Surrogate-model predictions

NbRh₃ (100) [Pm-3m] deposited on Ni₃P (100) [I-4] / ML-r2SCAN+rVV10 / interface separation energy 4.3 J/m^2
Pnma SrTa2O6(101) on Pnma CuSbS2(001) / ML-r2SCAN+rVV10 / interface separation energy 0.7 J/m^2
Im-3m W(111) on Pnma CuSbS2(001) / ML-r2SCAN+rVV10 (remark: this method failed a lab check: work of separation) / interface separation energy 3.2 J/m^2
Pm-3m SrHg(110) on Pbam Y4C5(100) / ML-r2SCAN+rVV10 / interface separation energy 1.2 J/m^2
CdAs₂O₆ (10-11) [P-31m] deposited on ZnS (110) [F-43m] / ML-r2SCAN+rVV10 / interface separation energy 0.3 J/m^2
NbAs (101) [I4₁md] deposited on Re (10-11) [P6₃/mmc] / ML-r2SCAN+rVV10 / interface separation energy 4.4 J/m^2
ScCl₃ (0001) [R-3] deposited on ZnO (0001)A [P6₃mc] / ML-r2SCAN+rVV10 / interface separation energy 1.1 J/m^2
Mo₃Te₄ (01-12) [R-3] deposited on ZnSe (110) [F-43m] / ML-r2SCAN+rVV10 (remark: this method failed a lab check: work of separation) / interface separation energy 0.3 J/m^2
Au (110) [Fm-3m] deposited on CuAl₂ (101) [I4/mcm] / ML-r2SCAN+rVV10 / interface separation energy 2.8 J/m^2
P63/mmc Pm(0001) on Im-3m Na(110) / ML-r2SCAN+rVV10 / interface separation energy 0.9 J/m^2
Rb₂Te (111) [Fm-3m] deposited on MgRh₂O₄ (111) [Fd-3m] / ML-r2SCAN+rVV10 / interface separation energy 1.3 J/m^2
Ni₃Sn₄ (20-1) [C2/m] deposited on HfIr₃ (100) [Pm-3m] / ML-r2SCAN+rVV10 / interface separation energy 3.7 J/m^2
Ta₅Si₃ (110) [I4/mcm] deposited on Sr₂SnS₄ (010) [Ama2] / ML-r2SCAN+rVV10 (remark: this method failed a lab check: work of separation) / interface separation energy 2.1 J/m^2
Fm-3m Ir(100) on P42/n Zr3Ge(100) / ML-r2SCAN+rVV10 / interface separation energy 5.6 J/m^2
ZrSi₂ (010) [Cmcm] deposited on 4H SiC (11-20) / ML-r2SCAN+rVV10 (remark: this method failed a lab check: work of separation) / interface separation energy 3.6 J/m^2
R-3m Bi4Se3(0001) on P63/m Si3N4(0001) / ML-r2SCAN+rVV10 (remark: this method failed a lab check: work of separation) / interface separation energy 1.2 J/m^2
Sr₂Nb₂O₇ (010) [Cmc2₁] deposited on BiTaO₄ (010) [Pnna] / ML-r2SCAN+rVV10 / interface separation energy 0.7 J/m^2
LuPd (110) [Pm-3m] deposited on CdBr₂ (0001) [P6₃mc] [4H polytype] / ML-r2SCAN+rVV10 (remark: this method failed a lab check: work of separation) / interface separation energy 0.6 J/m^2
Pm-3m YZn(111) on P42/mnm MoO2(101) / ML-r2SCAN+rVV10 / interface separation energy 3 J/m^2
NbAu₂ (10-10) [P6/mmm] deposited on K₂PtCl₆ (110) [Fm-3m] / ML-r2SCAN+rVV10 (remark: this method failed a lab check: work of separation) / interface separation energy 1.9 J/m^2
MgAu (110) [Pm-3m] deposited on AlF₃ (01-12) [R-3c] / ML-r2SCAN+rVV10 (remark: this method failed a lab check: work of separation) / interface separation energy 0.7 J/m^2
Th (111) [Fm-3m] deposited on TiAl (110) [P4/mmm] / ML-r2SCAN+rVV10 / interface separation energy 2.5 J/m^2
Pt₂Te₃ (0001) [R-3m] deposited on SrCO₃ (001) [Pnma] / ML-r2SCAN+rVV10 (remark: this method failed a lab check: work of separation) / interface separation energy 0.3 J/m^2
SmRh (100) [Pm-3m] deposited on Cr₃C₂ (001) [Pnma] / ML-r2SCAN+rVV10 / interface separation energy 4.3 J/m^2